Learned estimates of DFT results for known or invented materials (not calculations):

## rhombohedral ordered K$_{0.5}$Rb$_{3.5}$CdI$_{6}$ (No. 167)
ML-r2SCAN+rVV10 results
energy separation between the two highest valence bands: 0.001 eV

## orthorhombic ordered Ba$_{0.5}$Sr$_{0.5}$As$_{2}$O$_{6}$ (No. 65)
ML-r²SCAN results
energy separation between the two highest valence bands: 0.020 eV

## trigonal F$_{6}$KLiTi (No. 149)
ML-r²SCAN results
energy separation between the two highest valence bands: 0.001 eV

## triclinic C$_{16}$H$_{24}$N$_{6}$S$_{8}$ (No. 2)
ML-r2SCAN+rVV10 results
energy separation between the two highest valence bands: 0.121 eV

## tetragonal Bi$_{2}$Ca$_{4}$S (No. 139)
ML-r2SCAN+rVV10 results
energy separation between the two highest valence bands: 0.075 eV

## tetragonal PbSe$_{2}$Sr (No. 141)
ML-r2SCAN+rVV10 results
energy separation between the two highest valence bands: 0.481 eV

## orthorhombic CuS$_{4}$YZr (No. 74)
ML-r²SCAN results
energy separation between the two highest valence bands: 0.004 eV

## BaZrS3 (Cc)
ML-r2SCAN+rVV10 results
energy separation between the two highest valence bands: 0.043 eV

## orthorhombic CaGe$_{2}$K$_{2}$O$_{6}$ (No. 43)
ML-r²SCAN results
energy separation between the two highest valence bands: 0.001 eV

## monoclinic CsLiSe$_{3}$Ti (No. 15)
ML-r2SCAN+rVV10 results
energy separation between the two highest valence bands: 0.130 eV

## orthorhombic CaLi$_{2}$O$_{4}$Si (No. 38)
ML-r2SCAN+rVV10 results
energy separation between the two highest valence bands: 0.137 eV

## monoclinic Cd$_{2}$GaLiS$_{2}$Se$_{2}$ (No. 8)
ML-r2SCAN+rVV10 results
energy separation between the two highest valence bands: 0.112 eV

## tetragonal BrClRb (No. 139)
ML-r2SCAN+rVV10 results
energy separation between the two highest valence bands: 0.007 eV

## monoclinic B$_{4}$PbS$_{7}$ (No. 7)
ML-r²SCAN results
energy separation between the two highest valence bands: 0.024 eV

## monoclinic BBr$_{3}$K (No. 14)
ML-r2SCAN+rVV10 results
energy separation between the two highest valence bands: 0.001 eV

## monoclinic CuHgS$_{3}$Sb$_{2}$Te (No. 5)
ML-r²SCAN results
energy separation between the two highest valence bands: 0.148 eV